Machine-learning estimates for known or invented materials.

* amorphous Si0.9La0.06B0.04O1.44N0.34: ML-r²SCAN with HSE06's shift (remark: a learned potential made the glass; this method failed a lab check) predicted Eg (Tauc) 5.69 eV
* Cd (0001) coating on Si-terminated Ti3SiC2 (0001): ML-r²SCAN+rVV10 (remark: this method failed a lab check) interfacial work of separation 1.45 J/m2